hafnium(IV) oxide (P21/c), Sc at the Hf position, under the most favorable growth conditions for the defect / ML-r2SCAN with HSE06 band edges (remark: further charges may be stable) / defect formation energy at mid-gap -0.2 eV
ordered Hf0.5Zr0.5FeRuSi (P-4m2) / ML-HSE06 / high-frequency dielectric constant 20
SiYAlOxNy glass (Si:Y:Al = 90:5:5, O:N = 21:79) / ML-r2SCAN+rVV10 (remark: a learned potential made the glass) / gravimetric density 3.1 g/cm³
P-43m Cu3TaTe4 (100) deposited on P63mc InN (0001)A / ML-r2SCAN+rVV10 with HSE06 band edges / valence band offset (Cu3TaTe4 relative to InN) 0.6 eV
Cs4TlLiFe2F12 (R-3m) / ML-r2SCAN+U (remark: without LO-TO splitting) / ω_max(Γ) 544 cm^-1
Ba2TcO4 (I4/mmm), N at the O position / ML-HSE06 (remark: further charges may be stable) / (-/0) acceptor level above the valence band 1.3 eV
Cmcm Al2TiO5(010) on Fm-3m SnF3(100) / ML-r2SCAN+rVV10 (remark: this method failed a lab check) / W_sep 0.8 J/m2
Ba2Ta3In3Te2O20 (Cc) / ML-DD-r2SCANH / estimated energy band gap 5.3 eV
Sc3Zr2NbN6 (10-10) (P-62m) / ML-r2SCAN / surface energy 2.1 J/m2
LuScSe3 (C2/m), vacancy on the Se sublattice / ML-HSE06 (remark: further charges may be stable) / (0/+) donor level above the valence band 1.4 eV
Sr2CoFe (P4/mmm) / ML-r2SCAN, quasi-harmonic to first order / average linear CTE at 300 K (r2SCAN) 16 ppm/°C
CsBaAuBr4 (P21/m) / ML-r2SCAN+rVV10 / effective mass of a hole (m*_h) 1.3 m_0
ScAlBi2As2O11 (P21/m) / ML-GW (G0W0@r2SCAN) / estimated energy band gap 5.1 eV
glassy 67.7SnO2-26.5GeO2-5.8Ga2O3 (mol%) / ML-r2SCAN with HSE06's shift (remark: a learned potential made the glass; this method failed a lab check) / estimated E_g (Tauc) 2.5 eV
FeMoO2F2 (C2/c) / ML-r2SCAN+U / electron band mass 2.5 m_0
Mg2SiPt3S4O6 (I41/amd), vacancy on the Si sublattice / ML-HSE06 (remark: further charges may be stable) / (0/+) donor level above the valence band 0.5 eV